Machine-learning estimates for materials that may not exist:

When GaTlRb2S4 (space group I-42m, No. 121) is calculated with ML-DFT (r2SCAN), the ε_s is 9.1.
When Sr4Ca6VMo2N12 (space group P-1) is calculated with ML-DFT (r2SCAN), the high-frequency dielectric constant is 5.72.
When a NbCo2Ga/Ge(001) Schottky junction is calculated with ML-r2SCAN with HSE06 band edges (remark: this method failed a lab check), the Schottky barrier height for electrons is 0.49 eV.
We ran ML-DFT (r2SCAN) on Be2GeON2 (space group P63mc) and found that its bulk elastic modulus is 222 GPa.
When Ga2GeSe4 (space group P-3m1, No. 164) is calculated with ML-DFT (r2SCAN), the G-modulus is 15.0 GPa.
We ran ML-r2SCAN+rVV10 on Rb2Ag2SeS (space group Amm2) and found that its hole effective mass m_p* is 1.16 m_0.
When the (0001) face of PtNi4Al4Ho (space group P-3m1, No. 164) is calculated with ML-DFT (r2SCAN), the E_vac − E_F is 2.97 eV.
We ran an ML model of the study of a defect (r2SCAN+rVV10, against HSE06's band edges) on H(i) in ordered CuInTe1.5S0.5 (space group C2, No. 5) (remark: further charges may be stable) and found that its energy of formation of the defect with the Fermi energy at the gap centre, in the growth limit that favours it is 1.71 eV.
When ScAs on InAs(001) is calculated with ML-DFT (r2SCAN), the interfacial energy is 0.84 J/m².
We ran ML-DFT (r2SCAN) on an YNi3/GaN(000-1) Schottky junction and found that its interfacial energy is 0.95 J/m².
When H3Mg2AsO6 (space group C2/m) is calculated with ML-hybrid DFT (HSE06), the predicted band-gap energy is 6.12 eV.
We ran ML-r2SCANh on ordered CuSn0.5Si0.5Te2 (space group Cmm2, No. 35) (remark: without LO-TO splitting) and found that its top zone-centre optical mode is 343 1/cm.
We ran ML-DFT (r2SCAN) on V(O)⁰ in Ni6Al4MgLiO16 (space group R3m, No. 160) (in the oxygen-rich limit) and found that its defect formation enthalpy ΔH_f is 2.08 eV.
We ran ML-r2SCAN with HSE06's shift on melt-quenched amorphous SnO2-Al2O3-ZnO-HfO2 (17.7 mol% ZnO, 10.5 mol% Al2O3 and 6.6 mol% HfO2, balance SnO2) (remark: a learned potential made the glass; this method failed a lab check) and found that its predicted E_g (Tauc) is 2.74 eV.
We ran ML-DFT (r2SCAN) on amorphous Zn79Ge17In4 oxide (remark: a learned potential made the glass) and found that its static k value is 11.9.
We ran ML-r2SCAN with HSE06's shift on amorphous Al71Si18Au11 oxynitride with 5% N (remark: a learned potential made the glass; this method failed a lab check) and found that its predicted E_g (Tauc) is 4.70 eV.
When Rh(111) on CaF2(111) (fluorite structure) is calculated with ML-r2SCAN+rVV10 with HSE06 band edges, the Schottky barrier height for electrons is 4.21 eV.
We ran ML-r2SCAN+U on Cr2MnCuO6 (space group R3, No. 146) and found that its formation enthalpy is -1.89 eV atom⁻¹.
We ran ML-DFT (r2SCAN) on LaPt2 on AlP(001) and found that its interfacial energy is 0.36 J/m².
We ran ML-DFT (r2SCAN) on Na3SiO4 (space group Cmmm, No. 65) and found that its hole effective mass m_p* is 5.7 m_0.
We ran ML-r2SCAN+rVV10 with HSE06 band edges on the tetragonal InGaAs2(100) [zincblende (110)]/cubic Si(100) heterojunction, coincidence cell 3 and found that its valence band offset (InGaAs2 relative to Si) is 0.05 eV.
When the (112) surface of Ta2FeBi2PtRh10 (space group Pmmm) is calculated with ML-DFT (r2SCAN), the E_vac − E_F is 4.51 eV.
When the Zn0.3125Cd0.6875Se/InP heterojunction grown on Hg0.625Mg0.375S(001) is calculated with ML-HSE06+SOC (remark: this method failed a lab check), the conduction band offset (InP relative to Zn0.3125Cd0.6875Se) is 0.20 eV.
When the Sr0.5Pb0.5SnO3/Ba0.5Sr0.5TiO3 heterojunction grown on SrTiO3(001) is calculated with an ML model of a dielectric-dependent hybrid+SOC (remark: this method failed a lab check), the valence band offset (Sr0.5Pb0.5SnO3 relative to Ba0.5Sr0.5TiO3) is 0.33 eV.